BaZr₂Al₄ in Immm, #71 by ML-r²SCAN -> permittivity at 633 nm (ε1) 1.9
Ta₃AlC₄ in Pm3̄m, #221 by ML-r²SCAN -> permittivity at 633 nm (ε1) -0.2
Ti2Nb3Si4 in P21/c by ML-r²SCAN -> permittivity at 633 nm (ε1) 1.4
ScZrAl in P2₁/c, #14 by ML-r²SCAN -> permittivity at 633 nm (ε1) -1.6
Sr₂Rh₃Au in P6₃/mmc, #194 by ML-r²SCAN -> permittivity at 633 nm (ε1) -4.8
ordered Hf₀.₅Zr₀.₅LiGe₂ in P4mm, #99 by ML-r²SCAN -> permittivity at 633 nm (ε1) 2.3
Zr₃Sc₉In₅C₉Se₆ in P3m1, #156 by ML-r²SCAN -> permittivity at 633 nm (ε1) 9.2
WRuPt in Pnma, #62 by ML-r²SCAN -> permittivity at 633 nm (ε1) 5.8
Nb2FePt in P42/mmc by ML-r²SCAN -> permittivity at 633 nm (ε1) -4.6
Mg₂SAl₂ in C2/c, #15 by ML-r²SCAN -> permittivity at 633 nm (ε1) -10.0
IrS5 in Cmmm by ML-r²SCAN+rVV10 -> permittivity at 633 nm (ε1) 7.6
Sr₂CdIn₃ in Pmm2, #25 by ML-r²SCAN -> permittivity at 633 nm (ε1) -8.0
Ni4Zn2InGa in P4/mmm by ML-r²SCAN -> permittivity at 633 nm (ε1) -5.5
Nb₃Rh₂Mg in P3̄m1, #164 by ML-r²SCAN -> permittivity at 633 nm (ε1) -4.8
LaScPd₂Ga₂ in Fmmm, #69 by ML-r²SCAN -> permittivity at 633 nm (ε1) -3.3
CaBa₂Sn₄ in I4/mmm, #139 by ML-r²SCAN -> permittivity at 633 nm (ε1) 2.8
Sr₃Mg₄Si₄ in Immm, #71 by ML-r²SCAN -> permittivity at 633 nm (ε1) 23.4
SrCu3Bi3 in Cmm2 by ML-r²SCAN+rVV10 -> permittivity at 633 nm (ε1) 0.9
ordered Ba₀.₅Ca₀.₅Zn in Amm2, #38 by ML-r²SCAN -> permittivity at 633 nm (ε1) -7.6
Cu₃SiSe in P2₁/m, #11 by ML-r²SCAN -> permittivity at 633 nm (ε1) -0.1
Sc₅Al in Cmmm, #65 by ML-r²SCAN -> permittivity at 633 nm (ε1) -4.3
MgMnNiRh in F-43m by ML-r²SCAN -> permittivity at 633 nm (ε1) -5.2
Y₂Rh₇ in R3̄m, #166 by ML-r²SCAN -> permittivity at 633 nm (ε1) -13.3
YRuAl₁₁ in C2/m, #12 by ML-r²SCAN -> permittivity at 633 nm (ε1) -15.8
Cd₂Ta₅O₉ in P4/mmm, #123 by ML-r²SCAN -> permittivity at 633 nm (ε1) 5.3
Sr₂VSi₃ in P6̄m2, #187 by ML-r²SCAN -> permittivity at 633 nm (ε1) 6.6
La₂Pd₂Ga in Cmce, #64 by ML-r²SCAN -> permittivity at 633 nm (ε1) -5.4
Zr₂CoIr in Amm2, #38 by ML-r²SCAN -> permittivity at 633 nm (ε1) 1.8
Mn₂CdSn₂Te₇ in I4/mcm, #140 by ML-r²SCAN+rVV10 -> permittivity at 633 nm (ε1) 8.9
HfAl8C7 in R-3m by ML-r²SCAN -> permittivity at 633 nm (ε1) 9.4
BaPd₆Al₁₂ in R3̄m, #166 by ML-r²SCAN -> permittivity at 633 nm (ε1) -0.7
La₃Pt₂B₂N₃ in I4/mmm, #139 by ML-r²SCAN -> permittivity at 633 nm (ε1) 3.4